Machine-learning estimates, not calculations

* SiC, mobile interstitial Au in charge state -1, 3C: ML-predicted r2SCAN long-range migration barrier 1.34 eV